# Predictions of a model fitted to DFT for known or invented materials (not first-principles results)

Within ML-r2SCAN, the (0 0 1) surface plane of Ba2PtCd2 (I4/mmm) is found to have an E_surf of 0.4 J m-2.